Within ML-r2SCAN+rVV10, CuInHfS3(110) in Cmcm is found to have an E_vac − E_VBM of 4.92 eV.
LiAs5O6(131) in C2/m was studied in ML-r2SCAN, where its E_vac − E_VBM equals 5.65 eV.
Within ML-r2SCAN+rVV10, Na5MoO4N(110) in Cmc21 is found to have an E_vac − E_VBM of 4.06 eV.
Within ML-r2SCAN+rVV10, LiLu2AgO4(01-12) in P-3m1 is found to have an E_vac − E_VBM of 4.98 eV.